Predictions of a model fitted to DFT for materials that may not exist.

With ML-r2SCAN+rVV10, we obtain for amorphous H56C26O14Si4 at 1.916 g/cm³ (remark: a learned potential made the glass) an elastic modulus (E) of 71 GPa.
With ML-r2SCAN, we obtain for Ag5Te4 (Amm2, no. 38) a modulus of elasticity in shear of 10.4 GPa.
With ML-r2SCANh, we obtain for Be15HgGe16As32 (I-4, no. 82) a predicted band gap of 1.37 eV.
Calculations on S(N) in B11O15N (P1, no. 1) with ML-HSE06 (remark: further charges may be stable) yield a (+/0) level relative to the valence band maximum of 3.94 eV.